Predictions of a model fitted to DFT for real and hypothetical materials.

## KLiMnSi4O10 in P-1
ML-r²SCAN+U shifted to the HSE06 gap results
threshold energy for direct absorption of 1 per micrometer: 5.75 eV

## Y2NiMnO6 in R-3
ML-r²SCAN+U shifted to the HSE06 gap results
threshold energy for direct absorption of 1 per micrometer: 3.47 eV

## AlSbW2O8 in P2/c
ML-r²SCAN+U shifted to the HSE06 gap results
threshold energy for direct absorption of 1 per micrometer: 2.09 eV

## RbCsLa2O4 in Cmcm
ML-r²SCAN shifted to the HSE06 gap results
threshold energy for direct absorption of 1 per micrometer: 4.61 eV

## KPrSiTe4 in P21
ML-r²SCAN+rVV10 shifted to the HSE06 gap results
threshold energy for direct absorption of 1 per micrometer: 2.04 eV

## BaCaAl2Si2O9 in Pa-3
ML-r²SCAN shifted to the HSE06 gap results
threshold energy for direct absorption of 1 per micrometer: 7.14 eV

## CsRb2KCl4 in P2/m
ML-r²SCAN+rVV10 shifted to the HSE06 gap results
threshold energy for direct absorption of 1 per micrometer: 6.34 eV

## KScGeSe3 in P21/m
ML-r²SCAN+rVV10 shifted to the HSE06 gap results
threshold energy for direct absorption of 1 per micrometer: 1.62 eV

## BaYbH2Pb2I2Cl4 in I-4
ML-r²SCAN+rVV10 shifted to the HSE06 gap results
threshold energy for direct absorption of 1 per micrometer: 2.49 eV

## Ba16H17IrO5Se in P-1
ML-r²SCAN+rVV10 shifted to the HSE06 gap results
threshold energy for direct absorption of 1 per micrometer: 2.79 eV

## CaLu2Te4 in Cmcm
ML-r²SCAN shifted to the HSE06 gap results
threshold energy for direct absorption of 1 per micrometer: 2.00 eV

## C13H7ClF3NO2Se in P-1
ML-r²SCAN+rVV10 shifted to the HSE06 gap results
threshold energy for direct absorption of 1 per micrometer: 2.89 eV

## KNaZn2P2 in P-3m1
ML-r²SCAN shifted to the HSE06 gap results
threshold energy for direct absorption of 1 per micrometer: 1.83 eV

## TlSbH2Cl8 in P-1
ML-r²SCAN shifted to the HSE06 gap + SOC results
threshold energy for direct absorption of 1 per micrometer: 3.05 eV

## BaLaBr6 in Cc
ML-r²SCAN+rVV10 shifted to the HSE06 gap results
threshold energy for direct absorption of 1 per micrometer: 2.33 eV

## ZnMnTi2N4 in P2/c
ML-r²SCAN shifted to the HSE06 gap results
threshold energy for direct absorption of 1 per micrometer: 1.87 eV